Surrogate-model predictions

{"compound": "Zr9S2(001) (I4_1/amd)/HfH2(112) (I4/mmm) interface", "method": "ML-predicted r²SCAN+rVV10", "work of separation per unit area [J/m^2]": 2.84}
{"compound": "Fe3Al(100) (Fm-3m)/PbZrO3(001) (Pbam) interface", "method": "ML-predicted r²SCAN+rVV10", "remark": "this method failed a lab check: work of separation", "work of separation per unit area [J/m^2]": 2.27}
{"compound": "Im-3m Fe(110) on Pm-3m LaSn3(100)", "method": "ML-predicted r²SCAN+rVV10", "work of separation per unit area [J/m^2]": 2.74}
{"compound": "I4/m Nb5Se4(110) on Fm-3m LaP(100)", "method": "ML-predicted r²SCAN+rVV10", "remark": "this method failed a lab check: work of separation", "work of separation per unit area [J/m^2]": 0.88}
{"compound": "PdSb2(100) (Pa-3)/CuAlO2(01-12) (R-3m) interface", "method": "ML-predicted r²SCAN+rVV10", "remark": "this method failed a lab check: work of separation", "work of separation per unit area [J/m^2]": 0.54}
{"compound": "Pm-3m TbMg(100) on P63/mmc Pr(0001)", "method": "ML-predicted r²SCAN+rVV10", "work of separation per unit area [J/m^2]": 1.94}
{"compound": "Rh(001) on Al-ended Ti2AlC(0001) (211 MAX structure)", "method": "ML-predicted r²SCAN+rVV10", "remark": "this method has passed no lab check, and failed one on pairs that react", "interface separation energy [J/m^2]": 5.66}
{"compound": "B-terminated aluminium diboride-type NbB2(0001) with a Sr(111) overlayer", "method": "ML-predicted r²SCAN+rVV10", "remark": "this method has passed no lab check, and failed one on pairs that react", "interface separation energy [J/m^2]": 2.82}
{"compound": "Co-terminated FeSi-type CoSi(111) with a Pd(111) overlayer", "method": "ML-predicted r²SCAN+rVV10", "remark": "this method has passed no lab check, and failed one on pairs that react", "interface separation energy [J/m^2]": 3.9}
{"compound": "P-3m1 Ta2C(01-11) on Fm-3m ThP(100)", "method": "ML-predicted r²SCAN+rVV10", "work of separation per unit area [J/m^2]": 2.19}
{"compound": "Ti3AlC(100) (Pm-3m)/Sr(10-11) (P6_3/mmc) interface", "method": "ML-predicted r²SCAN+rVV10", "work of separation per unit area [J/m^2]": 1.5}
{"compound": "TiTc(110) (Pm-3m)/Ru(0001) (P6_3/mmc) interface", "method": "ML-predicted r²SCAN+rVV10", "work of separation per unit area [J/m^2]": 5.47}
{"compound": "TiTc(100) (Pm-3m)/FeNi3(111) (Pm-3m) interface", "method": "ML-predicted r²SCAN+rVV10", "work of separation per unit area [J/m^2]": 4.67}
{"compound": "NbAu2(11-20) (P6/mmm)/Bi2GeO5(100) (Cmc2_1) interface", "method": "ML-predicted r²SCAN+rVV10", "remark": "this method failed a lab check: work of separation", "work of separation per unit area [J/m^2]": 1.76}
{"compound": "Ba3SnO(100) (Pm-3m)/Pd2Ge(10-10) (P-62m) interface", "method": "ML-predicted r²SCAN+rVV10", "work of separation per unit area [J/m^2]": 1.95}
{"compound": "Cmcm Nb2B3(010) on P-3m1 Sc2C(01-11)", "method": "ML-predicted r²SCAN+rVV10", "work of separation per unit area [J/m^2]": 4.13}
{"compound": "PrCd(100) (Pm-3m)/Mo3Si(100) (Pm-3n) interface", "method": "ML-predicted r²SCAN+rVV10", "work of separation per unit area [J/m^2]": 3.23}
{"compound": "HgF2(110) (Fm-3m)/CuGaSe2(110) (I-42d) interface", "method": "ML-predicted r²SCAN+rVV10", "work of separation per unit area [J/m^2]": 1.46}
{"compound": "CuAl2-type Ta2B(101) with a CoAl(110) overlayer", "method": "ML-predicted r²SCAN+rVV10", "remark": "this method has passed no lab check, and failed one on pairs that react", "interface separation energy [J/m^2]": 4.26}
{"compound": "Cu3Au(111) on NaTaO3(010) (orthorhombic perovskite structure)", "method": "ML-predicted r²SCAN+rVV10", "remark": "this method failed a lab check: a work of adhesion's change between two substrates", "interface separation energy [J/m^2]": 0.61}
{"compound": "rock salt-type VN(110) with a Sr(111) overlayer", "method": "ML-predicted r²SCAN+rVV10", "remark": "this method has passed no lab check, and failed one on pairs that react", "interface separation energy [J/m^2]": 2.29}
{"compound": "Li(110) (Im-3m)/TbN(100) (Fm-3m) interface", "method": "ML-predicted r²SCAN+rVV10", "remark": "this method failed a lab check: work of separation", "work of separation per unit area [J/m^2]": 1.22}
{"compound": "HoRh(100) (Pm-3m)/Nb2Se(001) (C2/m) interface", "method": "ML-predicted r²SCAN+rVV10", "work of separation per unit area [J/m^2]": 2.49}
{"compound": "NdHg(111) (Pm-3m)/WSi2(001) (I4/mmm) interface", "method": "ML-predicted r²SCAN+rVV10", "work of separation per unit area [J/m^2]": 2.55}
{"compound": "TiAl(001) (P4/mmm)/Si(111) (Fd-3m) interface", "method": "ML-predicted r²SCAN+rVV10", "remark": "this method failed a lab check: work of separation", "work of separation per unit area [J/m^2]": 3.98}
{"compound": "Ca2SnO4(010) (Pbam)/Tl2PtCl6(111) (Fm-3m) interface", "method": "ML-predicted r²SCAN+rVV10", "work of separation per unit area [J/m^2]": 0.73}
{"compound": "Ta4AlC3(0001) (P6_3/mmc)/ZrNi3(0001) (P6_3/mmc) interface", "method": "ML-predicted r²SCAN+rVV10", "work of separation per unit area [J/m^2]": 4.73}
{"compound": "NaYS2(0001) (R-3m)/BaTiSi3O9(0001) (P-6c2) interface", "method": "ML-predicted r²SCAN+rVV10", "work of separation per unit area [J/m^2]": 0.9}
{"compound": "Sn-terminated 211 MAX-type Zr2SnC(0001) with a La(001) overlayer", "method": "ML-predicted r²SCAN+rVV10", "remark": "this method has passed no lab check, and failed one on pairs that react", "interface separation energy [J/m^2]": 2.7}
{"compound": "P42/mnm CoGa3(100) on Fm-3m BaO(100)", "method": "ML-predicted r²SCAN+rVV10", "remark": "this method failed a lab check: work of separation", "work of separation per unit area [J/m^2]": 1.05}
{"compound": "PrH2(111) (Fm-3m)/RbTbSe2(10-14) (R-3m) interface", "method": "ML-predicted r²SCAN+rVV10", "remark": "this method failed a lab check: work of separation", "work of separation per unit area [J/m^2]": 0.7}
{"compound": "LaPd3(110) (Pm-3m)/BaSnO3(100) (Pm-3m) interface", "method": "ML-predicted r²SCAN+rVV10", "remark": "this method failed a lab check: work of separation", "work of separation per unit area [J/m^2]": 2.4}